Surrogate-model predictions

{"compound": "zinc-blende gallium arsenide", "space_group": "F-43m, cubic", "system": "fluorine–beryllium defect pair (Fᵢ–Be(Ga))", "method": "ML-estimated HSE", "binding energy (positive means attraction) for Fermi level at the conduction band minimum [eV]": -0.3}
{"compound": "monoclinic ZrO2", "space_group": "P21/c", "system": "C on Zr's site next to Hf on Zr's site", "method": "ML-HSE", "binding energy (positive means attraction) for Fermi level at the host's own trapped hole's level [eV]": 0.05}
{"compound": "zinc-blende SiGe", "space_group": "F-43m", "system": "Ru on Si's site next to interstitial N, an ordered alloy", "method": "ML-estimated HSE", "binding energy (positive means attraction) for neutral defects [eV]": 1.02}
{"compound": "hexagonal germanium dioxide", "system": "carbon–silicon defect pair (Cᵢ–Si(Ge))", "method": "ML-predicted HSE", "binding energy (positive means attraction) for Si(Ge)[0] + Cᵢ[2−] -> (Si(Ge)–Cᵢ)[2−] [eV]": 0.49}
{"compound": "4H-silicon carbide", "system": "vacancy–rhenium defect pair (Va(C)–Re(Si))", "method": "estimated HSE", "binding energy (positive means attraction) for neutral defects [eV]": 3.36}
{"compound": "diamond-cubic germanium", "system": "lithium–copper defect pair (Liᵢ–Cuᵢ)", "method": "surrogate HSE", "binding energy (positive means attraction) for Fermi level at the valence band maximum [eV]": -0.13}
{"compound": "beta-silicon nitride", "system": "vacancy–yttrium defect pair (Va(Si)–Y(Si))", "method": "surrogate HSE", "binding energy (positive means attraction) for neutral defects [eV]": 2.53}
{"compound": "β-Ga2O3", "space_group": "C2/m", "system": "Hf on Ga's site next to Nb on Ga's site", "method": "estimated HSE", "binding energy (positive means attraction) for Hf(Ga)[+] + Nb(Ga)[+] -> (Hf(Ga)–Nb(Ga))[2+] [eV]": -0.28}